# Machine-learning estimates (not calculations)

1. NbAs(001)/Rh(100) stack: ML-r²SCAN+rVV10 contact potential difference -1.06 eV
2. P4/mmm Sr2Nb5O9(001) on P6/mmm TaB2(10-11): ML-r²SCAN+rVV10 contact potential difference -1.80 eV
3. Im-3m Na(100) on P-6m2 MoP(10-11): ML-r²SCAN+rVV10 contact potential difference -1.83 eV
4. YMg(100)/Cu(110) stack, coincidence cell 3: ML-r²SCAN+rVV10 contact potential difference -1.54 eV
5. NbGa3(001)/ZrAl3(001) stack: ML-r²SCAN+rVV10 contact potential difference 0.21 eV
6. Pm-3m NiAl(110) on Pnma Pd3B(010): ML-r²SCAN+rVV10 contact potential difference 0.43 eV
7. Cmcm ScGe(001) on Pa-3 PdAs2(100), fit 2: ML-r²SCAN+rVV10 contact potential difference -1.38 eV
8. Li(111)/CuTe(001) stack: ML-r²SCAN+rVV10 contact potential difference -1.83 eV
9. Pt(111)/SrPd5(10-10) stack: ML-r²SCAN+rVV10 contact potential difference 0.65 eV
10. LaMg3(111)/NbAu2(10-10) stack: ML-r²SCAN+rVV10 contact potential difference -1.34 eV
11. Cr(110)/Ag(100) stack: ML-r²SCAN+rVV10 contact potential difference 0.49 eV
12. P42/mnm CoGa3(001) on Fm-3m Cu(100), fit 2: ML-r²SCAN+rVV10 contact potential difference -0.08 eV
13. TbHg(111)/CaTi2O4(010) stack, coincidence cell 4: ML-r²SCAN+rVV10 contact potential difference -0.15 eV
14. NbPd3(001)/Cu(100) stack, coincidence cell 3: ML-r²SCAN+rVV10 contact potential difference 0.18 eV
15. P-6m2 WC(10-10) on Fm-3m TmAs(100): ML-r²SCAN+rVV10 contact potential difference 1.46 eV
16. BaNb7O9(001)/Ni3Se2(10-11) stack: ML-r²SCAN+rVV10 contact potential difference -1.88 eV
17. Cmcm ZrSi2(021) on Pm-3m HoTl(100): ML-r²SCAN+rVV10 contact potential difference 1.47 eV
18. ZrTe(10-10)/WC(10-10) stack: ML-r²SCAN+rVV10 contact potential difference -0.87 eV
19. TbMg(100)/Nb2C(100) stack: ML-r²SCAN+rVV10 contact potential difference -0.56 eV
20. Mo(100)/Sb2Te(0001) stack: ML-r²SCAN+rVV10 contact potential difference -0.39 eV
21. P63/mmc Re(10-10) on Pnma TiSi(001): ML-r²SCAN+rVV10 contact potential difference 0.84 eV
22. Th(111)/Bi3Se4(0001) stack: ML-r²SCAN+rVV10 contact potential difference -1.18 eV
23. Fm-3m Rh(110) on Pm-3m ZrRu(110): ML-r²SCAN+rVV10 contact potential difference 0.25 eV
24. YB4(100)/Fe3C(110) stack: ML-r²SCAN+rVV10 contact potential difference -0.73 eV
25. rock-salt NbN(100)/LuPd(100) stack: ML-r²SCAN+rVV10 contact potential difference -0.79 eV
26. Pt2B(0001)/Cr5B3(101) stack: ML-r²SCAN+rVV10 contact potential difference 0.60 eV
27. Al(111)/YPd3(110) stack, coincidence cell 3: ML-r²SCAN+rVV10 contact potential difference -0.34 eV
28. NbTe2(20-1)/CuSe2(101) stack: ML-r²SCAN+rVV10 contact potential difference -0.18 eV
29. Fe(100)/Ba3SnO(111) stack: ML-r²SCAN+rVV10 contact potential difference 1.01 eV
30. P4/nmm ZrSiSe(001) on P63/mmc Cr2AlC(0001): ML-r²SCAN+rVV10 contact potential difference 0.16 eV
31. Fm-3m Au(111) on P63/m Nb3S4(10-10): ML-r²SCAN+rVV10 contact potential difference 1.72 eV
32. Cu(111)/V2GaC(0001) stack: ML-r²SCAN+rVV10 contact potential difference 0.06 eV